Machine-learning estimates for known or invented materials (not simulated directly).

When Ti-terminated PbTiO3(100) with a CoAl(110) overlayer is calculated with ML-r²SCAN+rVV10 (remark: this method failed a lab check), the interfacial cleavage energy is 1.5 J m-2.
When SrYAuTe3 (Cmcm) is calculated with ML-r²SCAN+rVV10, the electron band mass is 0.6 m0.
We ran ML-r²SCAN+rVV10 on amorphous HfTiOxNy (Hf:Ti = 55:45, O:N = 93:7) (remark: a learned potential made the glass) and found that its density ρ is 7.2 g/cm3.
We ran ML-r²SCAN+rVV10 on bilayer Fe2Si4O11 (remark: this method failed a lab check) and found that its reversible work of separation per unit interface area is 0.28 J m-2.